To the reader: each result here is what a machine-learned model estimates the named functional would give, not a calculation or measurement. Some random noise has been added.

The table lists the estimated HSE06 pair binding strength (energy by which the neutral pair lies below its separate neutral constituents) for the nearest-neighbour pair of substitutional As on the Ge site and the Pd_Ge substitutional defect in SiGe as about 0.8 eV.
If you need the total neutral-cluster binding energy for the vacancy-centred SnB2V cluster in germanium, estimated HSE06 gives 0.47 eV.
Estimated HSE06 | one La atom in place of a host Si atom paired with the C_Ge substitutional defect at nearest-neighbour distance in SiGe, ordered as zinc blende (the real alloy is random) | neutral-state binding energy | 1.6 eV
We consider Ni at an interstitial site added to the dopant-decorated vacancy As3V in germanium, for which the estimated HSE06 attachment energy (one extra neutral interstitial joining a neutral cluster, positive if bound) is about 2.8 eV.
For one Al atom in place of a host Si atom as a nearest neighbour of a single Bi atom replacing Si in silicon, we find the estimated HSE06 neutral-pair binding energy (positive when the pair is more stable than its separate neutral parts) to be about 1.76 eV.
The short answer is that the estimated HSE06 interstitial detachment energy (cost of moving the added interstitial far from the cluster, all species neutral) for the complex formed when an extra H atom between lattice sites joins a cluster of three Mg substituted next to a vacancy in Si is 2.2 eV.
Our estimated HSE06 estimate of the defect-pair binding energy (all species neutral, positive for attraction) for Ge containing a single Li interstitial and one Ta atom in place of a host Ge atom as nearest neighbours is 0.51 eV.
If estimated HSE06 is used for Zn substituting for Ge next to Mn substituting for Si in SiGe, ordered as zinc blende (the real alloy is random) (remark: all defects neutral), the resulting pairwise binding energy is 0.4 eV.
With the estimated HSE06 functional, the pair binding strength (energy by which the neutral pair lies below its separate neutral constituents) for a single Cu atom replacing Ge directly beside Mo at an interstitial site in germanium works out to 1.9 eV.
System: O on a host lattice site and the W_i defect on neighbouring sites in silicon; functional: estimated HSE06; neutral binding energy (referenced to the two isolated neutral defects, positive if pairing is favoured): 2.01 eV.
